{"formula": "MgO₂H₂(0001)/GaAs(111)A heterojunction, coincidence cell 2", "xc": "ML-r2SCAN+rVV10 with HSE06 band edges", "valence offset (film less substrate) [eV]": -3.0}
{"formula": "MgNiCoO4", "sg": "Imma", "case": "neutral Mg vacancy, Mg-rich", "xc": "ML-r2SCAN+U", "defect formation energy [eV]": 7.1}
{"formula": "TlH₁₁C₁₁N₇", "sg": "P-1", "xc": "ML-DFT-r2SCAN", "predicted band gap [eV]": 3.4}
{"formula": "Pm-3m TbHg(100) on R-3c Ga2O3(0001)", "xc": "ML-r2SCAN+rVV10 with HSE06 band edges", "remark": "this method failed a lab check; 4f levels left out", "electron barrier [eV]": 0.1}
{"formula": "BL AuSe₂", "xc": "ML-r2SCAN+rVV10", "remark": "this method failed a lab check", "work of separation [J/m²]": 0.36}
{"formula": "(211)-oriented AlNbTi surface", "sg": "Imma", "xc": "ML-DFT-r2SCAN", "surface energy [J/m2]": 2.2}
{"formula": "CoNaO₄Pt", "sg": "P-1", "xc": "ML-r2SCANh", "remark": "without LO-TO splitting", "top optical phonon [cm-1]": 658}
{"formula": "AsO₅Sb", "sg": "P4₁2₁2", "xc": "ML-DFT-r2SCAN", "remark": "without LO-TO splitting", "top optical phonon [cm-1]": 975}
{"formula": "melt-quenched amorphous silicon calcium oxynitride (Ca/(Si+Ca) = 0.37, N/(N+O) = 0.11)", "xc": "ML-DFT-r2SCAN", "remark": "a learned potential made the glass", "static dielectric constant": 8}
{"formula": "HfIn₅Sc₅", "sg": "C2/m", "xc": "ML-DFT-r2SCAN", "phonon-limited resistivity at 300 K [μΩ cm]": 66}
{"formula": "Ce₂Rb₃S₆Y", "sg": "R-3", "xc": "ML-r2SCAN+rVV10", "shear modulus [GPa]": 25}
{"formula": "(24-1)-oriented NaO₂Tb surface", "sg": "C2/c", "case": "from the bulk band edges", "xc": "ML-DFT-r2SCAN", "remark": "4f levels left out", "ionization energy [eV]": 4.9}
{"formula": "La2IrRuGe2", "sg": "P-4m2", "xc": "ML-DFT-r2SCAN", "bulk modulus [GPa]": 76}
{"formula": "YIr on ZnTe(001)", "xc": "ML-DFT-r2SCAN", "interface energy [J/m²]": -0.2}
{"formula": "GeLa₂Nb₃Sb₄", "sg": "P-4m2", "xc": "ML-DFT-r2SCAN", "plasma frequency [eV]": 3.0}
{"formula": "Mn₂Au(001)/Sr₃Ti₂O₇(001) stack, coincidence cell 2", "xc": "ML-r2SCAN+rVV10 with HSE06 band edges", "remark": "this method failed a lab check", "electron barrier [eV]": 0.2}